Surrogate-model predictions for materials that may not exist (not simulated directly):

[ML-r²SCAN+rVV10] InAgSbSe4 [Imma]: cohesive energy per atom with spin-orbit coupling (SOC) = 3.05 eV atom⁻¹
[ML-DFT (r2SCAN)] ZnPt9Mg2 [P4/mmm]: cohesive energy per atom with spin-orbit coupling (SOC) = 4.79 eV atom⁻¹
[ML-DFT (r2SCAN)] PtNa2Cs2O4 [C2/m]: cohesive energy per atom with spin-orbit coupling (SOC) = 3.49 eV atom⁻¹
[ML-DFT (r2SCAN)] SnGaSc4O [Cmcm]: cohesive energy per atom with spin-orbit coupling (SOC) = 4.90 eV atom⁻¹